crystal	space group	method	remark	result
amorphous Zr34Y26Al22Zn18 oxide	-	ML-r²SCAN+rVV10	a learned potential made the glass	Young's modulus (Y) 125 GPa
AsNbO5	Cc, No. 9	ML-r²SCAN	-	static εr 15.2